formula & symmetry & system & functional & result \\
\hline
In2Au3Pd5 & Cmc21 & (111) surface & ML-r²SCAN & surface energy 1.25 J/m2 \\
La2(CN2)3 & I4/mmm & - & ML-GW (G0W0 from r2SCAN) & estimated band gap 4.68 eV \\